Q: What does ML-DFT (r2SCAN) give for In2TeO6 (space group P321)?
A: The electronic permittivity by r2SCAN is 4.0.

Task: estimate the ML-hybrid DFT (HSE06) result for F6 O1 Sr4 (space group P212121).
Answer: electronic permittivity 2.2

Task: estimate the ML-r²SCAN+U and HSE06 result for Co1 F6 Mg1 Zn1 (space group C2/c).
Answer: electronic permittivity 2.2

Q: What does ML-hybrid DFT (HSE06) give for Ba1 Cd1 O2 Te2 Zn2 (space group P1)?
A: The electronic permittivity is 5.7.

Task: estimate the ML-hybrid DFT (HSE06) result for Cu1 F6 Yb1 (space group P-1).
Answer: electronic permittivity 2.9

Q: What does ML-hybrid DFT (HSE06) give for Li3GdI6 (space group Immm)?
A: The electronic permittivity is 4.0.

Q: What does ML-r²SCAN and r²SCAN+rVV10 give for Hg5 Mg3 O4 S4 (space group P-43m)?
A: The electronic permittivity is 6.7.

Q: What does ML-DFT (r2SCAN) give for Bi1 O5 P1 Sr1 (space group P-1)?
A: The electronic permittivity is 3.4.

Q: What does ML-r²SCAN and r²SCAN+rVV10 give for CaYSe2F (space group P4/nmm)?
A: The electronic permittivity is 5.8.

Q: What does ML-hybrid DFT (HSE06) give for K1 O8 Rb3 W2 (space group P-3m1)?
A: The electronic permittivity is 2.5.

Task: estimate the ML-HSE06, on the structure from r²SCAN result for Ni3 Se4 V1 (space group P-43m).
Answer: electronic permittivity in HSE06 7.8

Task: estimate the ML-DFT (r2SCAN) result for Be1 Hf2 O7 Sr2 (space group P-421m).
Answer: electronic permittivity 3.7

Task: estimate the ML-DFT (r2SCAN) result for ScCo3NF15 (space group P63/m).
Answer: electronic permittivity 2.7

Task: estimate the ML-DFT (r2SCAN) result for Ca1 Ir1 O6 Ti1 (space group P-31c).
Answer: electronic permittivity by r2SCAN 6.8

Q: What does ML-hybrid DFT (HSE06) give for Ir1 Re1 Si3 (space group Pbcn)?
A: The electronic permittivity is 16.

Q: What does ML-hybrid DFT (HSE06) give for Fe1 Ni1 O7 P2 (space group P-1)?
A: The electronic permittivity is 3.0.